Approximate values: calculated results with some random noise added.

Note that the approximate r2SCAN segregation energy (from the interior of Si0.75Ge0.25) for Si$_{0.75}$Ge$_{0.25}$ on (110) Si with B substitution for either Ge or Si at the interface (impurity sheet density 1.19×10¹⁴ cm⁻²) (remark: the alloy is an ordered stand-in) is 0.0 eV.
Here the conduction offset (film less substrate) for a monoclinic Lu$_{2}$SiO$_{5}$ (10-1)/cubic InAs (110) heterostructure is given by approximate r2SCAN+rVV10 with HSE06 band edges as 3.44 eV.
The binding energy (positive if they attract) (Fermi level at the valence band's top) obtained with approximate HSE06 for the sodium–nitrogen complex (Na$_{Zn}$–N$_{O}$) in wurtzite ZnO (P6$_{3}$mc) (remark: N_O–Na_Zn(+4) may not be converged; the host may rearrange around N_O(+3); a level of Na_Zn may be missing) is about 3.25 eV.
The valence offset (film less substrate) for a tetragonal Cu2ZnGeS4(110)/cubic CdS(110) junction, according to approximate r2SCAN+rVV10 with HSE06 band edges, is 0.55 eV.
For Si$_{0.75}$Ge$_{0.25}$ on (110) Si with S substitution for either Ge or Si at the interface (impurity sheet density 0.6×10¹⁴ cm⁻²) (remark: the alloy is an ordered stand-in), we find the approximate r2SCAN segregation energy (from the interior of Si0.75Ge0.25) to be about 0.01 eV.
[approximate PBE0] The transition level above valence band (+2/+1) for F on O's site next to Ta on Hf's site in HfZrO4 (Pc, an ordered alloy) is 4.63 eV.
Applied to Te in place of As at the interface of Al0.5Ga0.5As on GaAs(001) (1.56×10¹⁴ per cm²), approximate HSE06 gives the segregation energy (from the interior of Al0.5Ga0.5As) as 0.07 eV.
For TaC (100)/ML antimonene (remark: this method failed a lab check: a barrier's change between two contacts, against spectra), we find the approximate r2SCAN+rVV10 with HSE06 band edges electron barrier to be 0.7 eV.
In the case of O as an interstitial at the interface of Si0.5Ge0.5 on Si(111) (1.95×10¹⁴ per cm²) (remark: the alloy is an ordered stand-in), the shift of the band offsets (Si0.5Ge0.5 less Si) from approximate r2SCAN is about -0.02 eV.
Approximate HSE06 | Ga migration by the vacancy mechanism in ZnTe (F-43m, zinc-blende, on Zn's site, paired with a vacancy of Zn, charge -1) | top of the highest hop in which the guest moves | 1.51 eV
Evaluating the binding energy (positive if they attract) (Fermi level at the valence band's top) for the vacancy–nitrogen complex (V$_{Ga}$–N$_{O}$) in monoclinic InGaZnO$_{4}$ (P2/m, alloy in an ordered configuration) (remark: the host may rearrange around N_O–v_Ga(+4); N_O–v_Ga(+4) may not be converged; N_O(+5) may not be converged; the host may rearrange around v_Ga(0); v_Ga can rearrange into a lower defect) with approximate HSE06 gives about 5.63 eV.
The predicted shift of the electron barrier for substitutional Sn on Si site 1 (3 Ti and 2 Si neighbors) in the film of the amorphous Ti$_{0.50}$Si$_{0.50}$/Si contact (sample 7), using approximate HSE06 with spin–orbit coupling, is 0.0 eV.
The segregation energy at the deepest site obtained with approximate r2SCAN for Mo-doped hcp-Co at 450 K is about -0.07 eV.
According to approximate r2SCAN with HSE06 band edges, the electron barrier for AlN (10-10) contacted by TaNi$_{2}$ (remark: this method failed its lab check) equals 3.27 eV.
